Estimated by a model fitted to DFT

{"formula": "P6/mmm NbB2(10-11) on Fm-3m CoSi2(111)", "xc": "estimated r2SCAN+rVV10", "work of separation [J/m²]": 2.6}
{"formula": "Nb₃Au (100) (Pm3̄n)/HfW₂ (100) (Fd3̄m) junction", "xc": "estimated r2SCAN+rVV10", "work of separation [J/m²]": 6}
{"formula": "Fm-3m PbF2(111) on R3c BaB2O4(11-20)", "xc": "estimated r2SCAN+rVV10", "work of separation [J/m²]": 0.8}
{"formula": "LaSn₃ (111) (Pm3̄m)/Pd₄Se (100) (P4̄2₁c) junction", "xc": "estimated r2SCAN+rVV10", "work of separation [J/m²]": 3}
{"formula": "LaZn₅ (101̄0) (P6/mmm)/MnPd (110) (P4/mmm) junction", "xc": "estimated r2SCAN+rVV10", "work of separation [J/m²]": 2.9}
{"formula": "Ti₂O (011̄1) (P3̄m1)/RuB₂ (110) (Pmmn) junction", "xc": "estimated r2SCAN+rVV10", "work of separation [J/m²]": 4.1}
{"formula": "Pm-3n Mo3Ge(111) on R-3m SmSI(0001)", "xc": "estimated r2SCAN+rVV10", "remark": "this method failed a lab check: work of separation", "work of separation [J/m²]": 0.8}
{"formula": "Re (0001)/Cu₂O (111) (cuprite structure) stack", "xc": "estimated r2SCAN+rVV10", "remark": "this method failed a lab check: a work of adhesion's change between two substrates", "work of separation [J/m²]": 2.9}
{"formula": "RbTbS₂ (0001) (R3̄m)/MoTe₂ (0001) (P6₃/mmc) junction", "xc": "estimated r2SCAN+rVV10", "work of separation [J/m²]": 0.2}
{"formula": "MgAu (110) (Pm3̄m)/GaS (0001) (P6₃/mmc) junction", "xc": "estimated r2SCAN+rVV10", "remark": "this method failed a lab check: work of separation", "work of separation [J/m²]": 0.4}
{"formula": "I4/mcm Zr2Ni(101) on Pnnm In4Se3(010)", "xc": "estimated r2SCAN+rVV10", "remark": "this method failed a lab check: work of separation", "work of separation [J/m²]": 2}
{"formula": "Ca₃SiO (001) (Pnma)/Ag₂MoO₄ (110) (Fd3̄m) junction", "xc": "estimated r2SCAN+rVV10", "work of separation [J/m²]": 2.3}
{"formula": "NdSe (100) (Fm3̄m)/InGaAs₂ (001) (P4̄m2) [zincblende (100)] junction", "xc": "estimated r2SCAN+rVV10", "remark": "this method failed a lab check: work of separation", "work of separation [J/m²]": 1.3}
{"formula": "YCuS₂ (100) (Pnma)/CuSbS₂ (001) (Pnma) junction", "xc": "estimated r2SCAN+rVV10", "work of separation [J/m²]": 0.8}
{"formula": "SrMg (111) (Pm3̄m)/GeO₂ (101̄0) (P3₁21) junction", "xc": "estimated r2SCAN+rVV10", "remark": "this method failed a lab check: work of separation", "work of separation [J/m²]": 3.9}
{"formula": "Pt₂B (0001) (P6₃/mmc)/BaAg₅ (0001) (P6/mmm) junction", "xc": "estimated r2SCAN+rVV10", "work of separation [J/m²]": 2.8}
{"formula": "Hf₃Si₂ (100) (P4/mbm)/Zr₂Se (110) (Pnnm) junction", "xc": "estimated r2SCAN+rVV10", "work of separation [J/m²]": 4}
{"formula": "YF₃ (101) (Pnma)/MgBr₂ (0001) (P3̄m1) junction", "xc": "estimated r2SCAN+rVV10", "work of separation [J/m²]": 0.2}
{"formula": "Fm-3m SnTe(111) on R-3m YOF(0001)", "xc": "estimated r2SCAN+rVV10", "work of separation [J/m²]": 0.2}
{"formula": "HoRh (110) (Pm3̄m)/ScTaO₄ (010) (P2/c) junction", "xc": "estimated r2SCAN+rVV10", "remark": "this method failed a lab check: work of separation", "work of separation [J/m²]": 1.7}
{"formula": "HoTl (111) (Pm3̄m)/GdAlO₃ (110) (Pnma) junction", "xc": "estimated r2SCAN+rVV10", "remark": "this method failed a lab check: work of separation", "work of separation [J/m²]": 2.1}
{"formula": "Fm-3m Pb(100) on R-3m SrZrN2(10-14)", "xc": "estimated r2SCAN+rVV10", "remark": "this method failed a lab check: work of separation", "work of separation [J/m²]": 0.8}
{"formula": "Y₃Ge₄ (001) (Cmcm)/AlP (110) (F4̄3m) junction", "xc": "estimated r2SCAN+rVV10", "remark": "this method failed a lab check: work of separation", "work of separation [J/m²]": 1.8}
{"formula": "PdCu₃ (110) (Pm3̄m)/SnSe (100) (Pnma) junction", "xc": "estimated r2SCAN+rVV10", "remark": "this method failed a lab check: work of separation", "work of separation [J/m²]": 1.6}
{"formula": "NiAs (101̄0) (P6₃/mmc)/SnO₂ (101) (P4₂/mnm) junction", "xc": "estimated r2SCAN+rVV10", "remark": "this method failed a lab check: work of separation", "work of separation [J/m²]": 1}
{"formula": "P6/mmm CoSn(0001) on P63/mmc Sc2O2S(0001)", "xc": "estimated r2SCAN+rVV10", "remark": "this method failed a lab check: work of separation", "work of separation [J/m²]": 0.9}
{"formula": "ZrC (100) (Fm3̄m)/SmRh (111) (Pm3̄m) junction", "xc": "estimated r2SCAN+rVV10", "work of separation [J/m²]": 2.8}
{"formula": "YGe (001) (Cmcm)/ZnSe (110) (F4̄3m) junction", "xc": "estimated r2SCAN+rVV10", "remark": "this method failed a lab check: work of separation", "work of separation [J/m²]": 0.9}
{"formula": "Ti₅Se₄ (100) (I4/m)/Pt₂Si (112) (I4/mmm) junction", "xc": "estimated r2SCAN+rVV10", "work of separation [J/m²]": 1.3}
{"formula": "PrHg (100) (Pm3̄m)/RbNdSe₂ (101̄4) (R3̄m) junction", "xc": "estimated r2SCAN+rVV10", "remark": "this method failed a lab check: work of separation", "work of separation [J/m²]": 1.1}
{"formula": "MgH₂ (100) (P4₂/mnm)/ZrSiO₄ (110) (I4₁/amd) junction", "xc": "estimated r2SCAN+rVV10", "work of separation [J/m²]": 2}
{"formula": "PtSi (101) (Pnma)/HfTe₅ (010) (Cmcm) junction", "xc": "estimated r2SCAN+rVV10", "work of separation [J/m²]": 0.8}